Estimates for ideal, clean interfaces

Compound; Functional; Remark; Work of separation W_sep [J m⁻²]
Fd-3m ZnGa2O4(110) on F-43m AlAs(110); ML-predicted r²SCAN+rVV10; -; 1.71
platinum(100)/chromium nitride (100) interface; ML-predicted r²SCAN+rVV10; this method failed a lab check: work of separation; 2.51
P63/mcm Zr5Si3(10-10) on Pm-3m ZrRh3(100); ML-predicted r²SCAN+rVV10; -; 5.4
platinum diphosphide (100)/zinc ferrite (100) interface; ML-predicted r²SCAN+rVV10; -; 2.33
calcium(111)/sodium tantalate (120) (orthorhombic perovskite type) interface; ML-predicted r²SCAN+rVV10; this method failed a lab check: a work of adhesion's change between two substrates; 1.36
Cu3Al(100)/nickel monosilicide (011) interface; ML-predicted r²SCAN+rVV10; -; 2.83
Fm-3m ScSe(100) on I41/amd TiO2(112); ML-predicted r²SCAN+rVV10; this method failed a lab check: work of separation; 1.59
lithium(100)/Ca3Ti2O7(100) interface; ML-predicted r²SCAN+rVV10; this method failed a lab check: work of separation; 1.05
nickel antimonide (10-10)/PdCoO2(01-12) interface; ML-predicted r²SCAN+rVV10; -; 1.13
Fm-3m CdF2(111) on F-43m LiZnN(110); ML-predicted r²SCAN+rVV10; -; 1.51
titanium diselenide (0001)/ThIr5(0001) interface; ML-predicted r²SCAN+rVV10; -; 1.92
TaIr3(100)/SrZn2As2(10-11) interface; ML-predicted r²SCAN+rVV10; this method failed a lab check: work of separation; 2.43
LaRh2(111)/titanium dioxide (101) [P4_2/mnm] interface; ML-predicted r²SCAN+rVV10; this method failed a lab check: work of separation; 2
trigonal germanium dioxide (10-11)/cesium zirconium chloride (100) interface; ML-predicted r²SCAN+rVV10; -; 0.29
R-3m As(0001) on P-3m1 AgScSe2(10-10); ML-predicted r²SCAN+rVV10; this method failed a lab check: work of separation; 0.46
P42/mnm CoGa3(001) on P-3m1 Mg3Sb2(10-11); ML-predicted r²SCAN+rVV10; this method failed a lab check: work of separation; 1.31